Throughout this document, values are a machine-learned model's estimates of what the named functional would produce, not calculations or measurements. Some random noise has been added.

For the trap binding energy (last interstitial only, all species neutral, positive if trapped) of the defect in germanium made by adding one Fe atom in an interstitial position to a monovacancy with two Se substituted in its first shell, ML-predicted HSE06 yields about 2.6 eV.
The ML-predicted HSE06 prediction for the neutral-pair binding energy of SiGe with Li substituting for Si sitting right next to In occupying one Si site is about 0.9 eV.
In the case of a pair of adjacent defects in Ge comprising Si occupying one Ge site and the Li-on-Ge substitution, the binding energy (separated minus paired, all defects neutral) from ML-predicted HSE06 is about 0.3 eV.
ML-predicted HSE06 predicts the total complex binding energy (summed formation energies of the neutral constituents minus that of the neutral cluster) for a vacant site bordered by four Sn in substitutional positions in Si to be 3.2 eV.
